# Neural-network predictions for known or invented materials

orthorhombic perovskite ScNdO$_{3}$(100) surface, from the bulk band edges / ML-r2SCAN meta-GGA (remark: 4f levels left out) / ionization energy 6.37 eV
C$_{3}$HF$_{6}$KO$_{4}$S$_{2}$(010) surface (space group C2/c), from the bulk band edges / ML-HSE06 hybrid DFT / ionization energy 8.12 eV
Ge$_{3}$In$_{4}$O$_{12}$(211) surface (space group I$\bar{4}$3d), from the bulk band edges / ML-HSE06 hybrid DFT / ionization energy 8.74 eV
Sc$_{2}$Mo$_{4}$O$_{15}$(014) surface (space group P$\bar{1}$), from the bulk band edges / ML-HSE06 hybrid DFT / ionization energy 9.19 eV
SrCu2F8 (space group C2), (001) surface, from the bulk band edges / ML-HSE06 hybrid DFT / ionization energy 10.85 eV
P2NHF4(100) slab (space group No. 14), from the bulk band edges / ML-HSE06 hybrid DFT / ionization energy 7.27 eV
La$_{2}$Mg$_{3}$N$_{4}$(11$\bar{2}$0) surface (space group P3m1), from the bulk band edges / ML-r2SCAN meta-GGA / ionization energy 3.07 eV
Rb$_{2}$Te(110) surface (space group Fm$\bar{3}$m), from the bulk band edges / ML-HSE06 hybrid DFT / ionization energy 4.30 eV
Tm$_{6}$WO$_{12}$(21$\bar{3}$4) surface (space group R$\bar{3}$), from the bulk band edges / ML-r2SCAN meta-GGA (remark: 4f levels left out) / ionization energy 5.93 eV
Ba$_{3}$ZnO$_{4}$(401) surface (space group Pmmm), from the bulk band edges / ML-HSE06 hybrid DFT / ionization energy 3.61 eV
Mg$_{3}$As$_{6}$O$_{11}$(100) surface (space group I$\bar{4}$3m), from the bulk band edges / ML-HSE06 hybrid DFT / ionization energy 6.80 eV
Na$_{2}$PO$_{3}$(110) surface (space group C2/m), from the bulk band edges / ML-r2SCAN meta-GGA / ionization energy 5.41 eV